Neural-network predictions for possibly hypothetical materials (not first-principles results).

Calculations on phosphorus substituting for sulfur (PS) in strontium trisulfide (SrS3) in P-421m with ML-HSE06 (remark: further charges may be stable) yield a (0/1-) charge transition level above the VBM of 1.10 eV.
Calculations on O on Te's site in Al2Te5 in C2/m with ML-HSE06 (remark: further charges may be stable) yield a (0/1-) charge transition level above the VBM of 1.12 eV.